Calculated results with some random noise added

α-tin monoxide [P4/nmm, tetragonal], In_{Sn}-In_{Sn} pair
functional: approximate HSE06 hybrid DFT
binding energy (positive if they attract) (between neutral defects): 0.21 eV